Estimates from a network trained on simulations for materials that may not exist (not first-principles results).

With ML-r2SCAN, we obtain for Y2Ge3Se6S (P2_1/c, no. 14) a predicted least direct gap of 1.39 eV. With ML-r2SCAN, we obtain for Rb2As2Au3F17 (Cmm2, no. 35) a predicted least direct gap of 2.00 eV. Calculations on SrFe2F7 (P-1, no. 2) with ML-HSE06 yield a predicted least direct gap of 1.64 eV. With ML-HSE06, we obtain for ScZnAsSe (R-3m, no. 166) a predicted least direct gap of 1.65 eV. With ML-r2SCAN+rVV10, we obtain for CaEuBr4 (P2/m) a predicted least direct gap of 1.08 eV. With ML-r2SCAN+U, we obtain for Na6OsO6 (R-3, no. 148) a predicted least direct gap of 0.36 eV. With ML-r2SCAN+rVV10, we obtain for LuPS4 (P2_1/c, no. 14) a predicted least direct gap of 2.50 eV. Calculations on Tl3VSb4 (Pna2_1, no. 33) with ML-HSE06 yield a predicted least direct gap of 0.75 eV. With ML-r2SCAN, we obtain for Ba2In2O5 (I-42m, no. 121) a predicted least direct gap of 1.65 eV. Calculations on CaSrInSiAs (P3m1, no. 156) with ML-HSE06 yield a predicted least direct gap of 0.98 eV. Calculations on Cs2Rb6LiV3Te12 (P-1, no. 2) with ML-r2SCAN+rVV10 yield a predicted least direct gap of 0.78 eV. With ML-HSE06, we obtain for LaMgAuTe3 (P2_1/m, no. 11) a predicted least direct gap of 0.63 eV. Calculations on K2RaPu2O7 (I4/mmm) with ML-r2SCAN yield a predicted least direct gap of 1.10 eV. Calculations on Cs3NaPb2O6 (C2/m) with ML-r2SCAN yield a predicted least direct gap of 1.75 eV. Calculations on FeSb3O6 (P6_3/mcm, no. 193) with ML-HSE06 yield a predicted least direct gap of 2.49 eV. Calculations on BaMoWO6 (P312, no. 149) with ML-HSE06 yield a predicted least direct gap of 1.65 eV. Calculations on Be2GeCN4 (I-4, no. 82) with ML-HSE06 yield a predicted least direct gap of 5.02 eV. With ML-r2SCAN+rVV10, we obtain for BeGaPO (P2) a predicted least direct gap of 1.95 eV. With ML-HSE06, we obtain for C6K14N8NiS2 (P2_1/c, no. 14) a predicted least direct gap of 3.07 eV. With ML-r2SCAN, we obtain for NaAg2BP2O8 (P-1, no. 2) a predicted least direct gap of 2.76 eV. With ML-HSE06, we obtain for MgSbF5 (P2_1/c, no. 14) a predicted least direct gap of 5.81 eV. With ML-r2SCAN+U+rVV10, we obtain for W2Tc2O13 (Cmc21) a predicted least direct gap of 2.20 eV. Calculations on SrBi2GeO6 (P2_1/c, no. 14) with ML-r2SCAN yield a predicted least direct gap of 3.43 eV. Calculations on CrVCl6 (R3, no. 146) with ML-r2SCAN+U+rVV10 yield a predicted least direct gap of 1.20 eV.